Output of a DFT surrogate for known or invented materials:

Calculations on Al_Sn in As4CdMgSn2 [I-4] with ML-r2SCAN+rVV10 with HSE06 band edges (remark: further charges may be stable) yield a transition level above valence band (+1/0) of 0.01 eV.
Calculations on Mo on As's site in BeAs2 [C2/c] with ML-r2SCAN with HSE06 band edges (remark: further charges may be stable) yield a transition level above valence band (+1/0) of 0.20 eV.